Calculated results with some random noise added

polar orthorhombic HfO2, complex of a Mg atom occupying a Hf site and a H atom at an interstitial site by approximate HSE06 (remark: the host may rearrange around Mg_Hf–H_i(+1)) -> ε(+1/-1) referenced to the valence band edge 0.98 eV